Estimates, from a fitted model

Columns: ML-estimated bulk modulus [GPa]; ML-estimated formation energy [eV/atom]
Bi1.95Sb0.05Te3 34.5 -0.16
HfN3 160 -0.73
MnSn0.25Ge0.75O3 143 -2.03
Cu8Ir 162 0.02
CaSb12Ru4 100 -0.32
Si5Ni2.55As0.45Ce2 124 -0.79
Co5Eu 114 -0.04
Er2CaO4 124 -3.73
tetragonal CuGeAs2 (I-42d, tetragonal) 75 -0.05
tetragonal GaO2 (P42/mnm, tetragonal) 219 -1.75
Hf0.17Ta0.83C0.94 325 -0.81
O12Rh2Se3 59 -0.75
K5Al2H11 22.1 -0.30
ErSiNi2 131 -0.74
NiGe(OH)6 71 -1.28
CdGd2O4 126 -3.07